ML estimates for possibly hypothetical materials.

Compound; Symmetry; Case; Theory; Remark; Result
Mg2Si3Ni4Sn; P21; (001) surface; ML-DFT (r2SCAN); -; surface formation energy 1.2 J m⁻²
B6 Gd2 Ru1; Pbam, #55; -; ML-r²SCAN+rVV10; -; estimated band gap 0.0 eV
Ca3Al3NbGe2O14; P321; Ca migration by the interstitial mechanism, charge: 2, path: the easiest; ML-HSE06 on a learned potential's paths; -; migration barrier E_m 0.4 eV
SrCaGe(001)/GeSb₂Te₄(0001) stack; -; -; ML-r²SCAN+rVV10; this method failed a lab check; W_sep 0.8 J m⁻²